Machine-learning estimates, not calculations

hexagonal Be(0001) on cubic Mo₃Ge(111) | surrogate r2SCAN+rVV10 | interfacial work of separation: 3.94 J m-2
trigonal GaPO₄(101̄0) on palmierite-type Ba₃V₂O₈(0001) | surrogate r2SCAN+rVV10 | interfacial work of separation: 0.45 J m-2
Ta-terminated TaN(101̄2) (tungsten carbide structure)/Be(0001) interface | surrogate r2SCAN+rVV10 (remark: this method has passed no lab check, and failed one on pairs that react) | interfacial work of separation: 3.4 J m-2
orthorhombic Ca₂Si(100) on rhombohedral Ba₃As₂O₈(0001) | surrogate r2SCAN+rVV10 | interfacial work of separation: 0.94 J m-2
tetragonal VNi₃(101) on trigonal Ag₂F(101̄0) | surrogate r2SCAN+rVV10 | interfacial work of separation: 3.1 J m-2
P6/mmm LaGa2(0001) on P4/mmm PdHg(110) | surrogate r2SCAN+rVV10 | interfacial work of separation: 2.36 J m-2
Ti-terminated Ti₂SC(0001) (211 MAX structure)/Ru(0001) interface | surrogate r2SCAN+rVV10 (remark: this method has passed no lab check, and failed one on pairs that react) | interfacial work of separation: 5.33 J m-2
cubic Li₂S(111) on hexagonal WSe₂(0001) | surrogate r2SCAN+rVV10 | interfacial work of separation: 0.33 J m-2
C2/m AlNbO4(110) on P21/m ZrS3(001) | surrogate r2SCAN+rVV10 | interfacial work of separation: 0.38 J m-2
cubic ErSb(100) on hexagonal NbB₂(0001) | surrogate r2SCAN+rVV10 | interfacial work of separation: 2.76 J m-2
P21/m ZrTe3(10-1) on P3121 IrGe4(0001) | surrogate r2SCAN+rVV10 | interfacial work of separation: 1.07 J m-2
P6/mmm VB2(10-12) on P-6m2 TaN(11-20) | surrogate r2SCAN+rVV10 | interfacial work of separation: 3.84 J m-2
Im-3m Ta(100) on Pm-3m LaSn3(111) | surrogate r2SCAN+rVV10 | interfacial work of separation: 2.76 J m-2
P42/mnm MoO2(100) on C2/m NbTe2(20-1) | surrogate r2SCAN+rVV10 | interfacial work of separation: 0.3 J m-2
cubic CoAl(111) on cubic YB₆(111) | surrogate r2SCAN+rVV10 | interfacial work of separation: 3.3 J m-2
rhombohedral Zr₃O(0001) on orthorhombic Si₂N₂O(100) | surrogate r2SCAN+rVV10 (remark: this method failed a lab check: work of separation) | interfacial work of separation: 4.02 J m-2
cubic Fe(111) on cubic InP(111)A | surrogate r2SCAN+rVV10 (remark: this method failed a lab check: work of separation) | interfacial work of separation: 2.93 J m-2
monoclinic Ni₃Sn₄(100) on bct In(101) | surrogate r2SCAN+rVV10 | interfacial work of separation: 2.1 J m-2
hexagonal YCu₅(112̄1) on tetragonal TiH₂(101) | surrogate r2SCAN+rVV10 | interfacial work of separation: 2.21 J m-2
cubic ScPt(110) on cubic CaF₂(110) | surrogate r2SCAN+rVV10 (remark: this method failed a lab check: work of separation) | interfacial work of separation: 0.99 J m-2
R-3c GaF3(0001) on P3221 SiO2(10-10) | surrogate r2SCAN+rVV10 | interfacial work of separation: 1.98 J m-2
VB(111) (CrB structure)/Li(110) interface | surrogate r2SCAN+rVV10 (remark: this method has passed no lab check, and failed one on pairs that react) | interfacial work of separation: 2.18 J m-2
cubic Laves phase YNi₂(110) on TiAl3-type NbGa₃(101) | surrogate r2SCAN+rVV10 | interfacial work of separation: 3.7 J m-2
cubic Ti₂C(100) on orthorhombic CaCl₂(100) | surrogate r2SCAN+rVV10 (remark: this method failed a lab check: work of separation) | interfacial work of separation: 0.79 J m-2
cubic LaS(100) on tetragonal MgSiAs₂(110) | surrogate r2SCAN+rVV10 (remark: this method failed a lab check: work of separation) | interfacial work of separation: 1.31 J m-2
Fm-3m Co(110) on I4/mmm TiAl3(112) | surrogate r2SCAN+rVV10 | interfacial work of separation: 4.34 J m-2
hexagonal LiPd(101̄0) on rhombohedral perovskite LaCuO₃(112̄0) | surrogate r2SCAN+rVV10 | interfacial work of separation: 2.43 J m-2
Cmce KO(010) on Pm-3m Ca3PN(100) | surrogate r2SCAN+rVV10 | interfacial work of separation: 0.83 J m-2
orthorhombic Y₃Ge₅(010) on β-Ta₂N(101̄0) | surrogate r2SCAN+rVV10 | interfacial work of separation: 3.07 J m-2
orthorhombic LaYO₃(001) on monoclinic SrBiO₃(010) | surrogate r2SCAN+rVV10 | interfacial work of separation: 2.11 J m-2
cubic Y₂Ti₂O₇(110) on SiO₂(100) (I4̄2d) | surrogate r2SCAN+rVV10 | interfacial work of separation: 1.76 J m-2
cubic LaTe(100) on tetragonal Ca₄As₂O(001) | surrogate r2SCAN+rVV10 (remark: this method failed a lab check: work of separation) | interfacial work of separation: 1.19 J m-2